Estimated by a model fitted to DFT

ML-predicted HSE06 gives an Y dopant on a Hf site paired with a S dopant on an O site (Y(Hf)–S(O)) in monoclinic hafnia (remark: shallow levels aren't counted) a transition level above valence band (+7/+5) of 0.54 eV.
estimated HSE06 gives a S dopant on a C site paired with an As dopant on a Si site (S(C)–As(Si)) in 4H-silicon carbide (#186) (remark: shallow levels aren't counted) a transition level above valence band (+3/+2) of 1.29 eV.
surrogate HSE06 gives a Sn dopant on a B site paired with an In dopant on a B site (Sn(B)–In(B)) in hexagonal boron nitride (remark: shallow levels aren't counted) a transition level above valence band (+1/-1) of 3.32 eV.
ML-HSE06 gives Hf on Al's site next to P on N's site in wurtzite AlN (P63mc) (remark: shallow levels aren't counted) a transition level above valence band (+3/+2) of 0.19 eV.
surrogate HSE06 predicts that Hf on Zr's site next to interstitial Zr in monoclinic ZrO2 (P21/c) (remark: shallow levels aren't counted) has a transition level above valence band (+1/0) of 4.5 eV.
ML-HSE06 gives Fe on In's site next to Hf on In's site in InGaZnO4 (P2/m) (an ordered alloy) (remark: shallow levels aren't counted) a transition level above valence band (+1/0) of 2.19 eV.
ML-predicted HSE06 predicts that a N dopant on an O site paired with a Br dopant on an O site (N(O)–Br(O)) in alpha-quartz silicon dioxide (#154) (remark: shallow levels aren't counted) has a transition level above valence band (+1/0) of 2.32 eV.
estimated HSE06 predicts that H at an interstitial site paired with a Si monovacancy (H(i)–V(Si)) in orthorhombic disilicon dinitride oxide (#36) (remark: shallow levels aren't counted) has a transition level above valence band (+1/0) of 1.51 eV.
surrogate HSE06 predicts that the O self-interstitial paired with a C dopant on an O site (O(i)–C(O)) in cubic yttria (#206) (remark: shallow levels aren't counted) has a transition level above valence band (-1/-2) of 4.23 eV.
estimated HSE06 predicts that Mn on W's site next to Ti on W's site in 2H-WSe2 (P63/mmc) (remark: shallow levels aren't counted) has a transition level above valence band (0/-1) of 0.35 eV.
estimated HSE06 predicts that a Si dopant on a S site paired with an Al dopant on a Mo site (Si(S)–Al(Mo)) in molybdenite (molybdenum disulphide) (#194) (remark: shallow levels aren't counted) has a transition level above valence band (0/-1) of 0.26 eV.
ML-predicted HSE06 predicts that vanadium at an interstitial site paired with a C dopant on a Sc site in cubic scandia (#206) (remark: shallow levels aren't counted) has a transition level above valence band (-1/-2) of 4.34 eV.
ML-predicted HSE06 predicts that B on Ge's site next to Mg on Ge's site in alpha-quartz GeO2 (P3121) (remark: shallow levels aren't counted) has a transition level above valence band (-1/-2) of 3.3 eV.
estimated HSE06 gives W on Ga's site next to Zn on Ga's site in zinc-blende GaAs (F-43m) (remark: shallow levels aren't counted) a transition level above valence band (+2/+1) of 0.42 eV.
ML-HSE06 gives P on Ge's site next to interstitial Mn in diamond-cubic Ge (Fd-3m) (remark: shallow levels aren't counted) a transition level above valence band (+2/+1) of 0.29 eV.
ML-predicted HSE06 predicts that In on Al's site next to La on O's site in rhombohedral LaAlO3 (R-3c) (remark: shallow levels aren't counted) has a transition level above valence band (+5/+3) of 2.31 eV.